Surrogate-model predictions

ML-predicted HSE06 run on monoclinic HfO2 in P21/c, Y replacing a Hf atom next to a N atom at an interstitial site (remark: shallow levels aren't counted) finished: position of the -1/-2 level above the VBM = 2.86 eV
surrogate HSE06 run on θ-Al2O3, nearest-neighbour pair of the Ni_Al substitutional defect and Si occupying one Al site finished: binding energy (positive if they attract) (Ni_Al(-2) + Si_Al(+1) → Ni_Al–Si_Al(-1)) = 1.17 eV
surrogate HSE06 run on 4H-SiC in P63mc, Au_Si-O_Si pair finished: binding energy (positive if they attract) (Au_Si(-3) + O_Si(0) → Au_Si–O_Si(-3)) = 0.87 eV
estimated HSE06 run on Hf0.5Zr0.5O2 in hafnia's polar orthorhombic form, with Hf and Zr in alternate (001) planes, Na_Zr-Y_Hf pair finished: binding energy (positive if they attract) (Fermi level at mid-gap) = -0.38 eV
estimated HSE06 run on monoclinic ZrO2 in P21/c, Nb on Zr's site next to Zn on Zr's site (remark: shallow levels aren't counted) finished: transition level above valence band (+1/0) = 0.99 eV
ML-HSE06 run on diamond cubic Si in Fd-3m, nitrogen interstitial beside a palladium atom occupying a silicon site finished: binding energy (positive if they attract) (Pd_Si(0) + N_i(+1) → Pd_Si–N_i(+1)) = 1.28 eV
ML-predicted HSE06 run on alpha-quartz SiO2 in P3221, Sc replacing a Si atom next to a Sn_Si substitution (remark: shallow levels aren't counted) finished: -1/-2 ionization level above the VBM = 7.18 eV
ML-predicted HSE06 run on InGaZnO4 in P2/m, vacancy on the In sublattice paired with interstitial Na at nearest-neighbour distance, an ordered alloy (remark: shallow levels aren't counted) finished: depth of the +1/-1 level below the CBM = 2.13 eV
surrogate HSE06 run on 2H-WSe2, F_Se-N_Se complex (remark: shallow levels aren't counted) finished: ε(0/-1) − E_V = 1.26 eV
ML-estimated r2SCAN run on NiSi2 in Fm-3m, vacancy-assisted Cl on Si sites (with V_Si), fluorite-type finished: kinetic barrier to long-range diffusion = 1.61 eV
ML-HSE06 run on CaF2 in Fm-3m, +2 state of the Au interstitial, fluorite-type finished: migration enthalpy = 1.92 eV
ML-predicted HSE06 run on diamond, complex of a fluorine atom occupying a carbon site and silicon in place of one carbon atom (remark: shallow levels aren't counted) finished: +2/+1 charge-state transition energy above the VBM = 0.89 eV
estimated HSE06 hybrid DFT run on w-AlN, substitutional Zr impurity at the Al site neighboring vanadium at an interstitial site finished: complex binding energy (isolated defects minus complex) for (Zr_Al–vanadium_i)^+3 from Zr_Al^+1 + vanadium_i^+2 = -0.84 eV
ML-predicted HSE06 run on A-La2O3, nearest-neighbor pair of a copper interstitial and zinc on the lanthanum site (remark: shallow levels aren't counted) finished: ε(+3/+2) − E_V = 0.38 eV